RhAlZn<sub>3</sub>O<sub>6</sub> (R3m) by ML-r²SCAN → band center of the strongest IR absorption 468 cm^-1
V<sub>3</sub>BiLa<sub>2</sub>O<sub>12</sub> (C2/c) by ML-r²SCAN → band center of the strongest IR absorption 759 cm^-1
HfPbO<sub>4</sub> (I4<sub>1</sub>md) by ML-r²SCAN → band center of the strongest IR absorption 361 cm^-1
InYBa<sub>2</sub>S<sub>5</sub> (Cmc2<sub>1</sub>) by ML-r²SCAN+rVV10 and r²SCAN → band center of the strongest IR absorption 184 cm^-1
ZrNa<sub>2</sub>O<sub>3</sub> (C2/c) by ML-r²SCAN → band center of the strongest IR absorption 336 cm^-1
Sc<sub>2</sub>OF<sub>3</sub> (Amm2) by ML-r²SCAN+U and HSE06 → band center of the strongest IR absorption 408 cm^-1
MgCaH<sub>4</sub> (Cmc2<sub>1</sub>) by ML-r²SCAN → band center of the strongest IR absorption 665 cm^-1
CrFeSbO<sub>6</sub> (P4<sub>2</sub>nm) by ML-r²SCAN+U and HSE06 → band center of the strongest IR absorption 449 cm^-1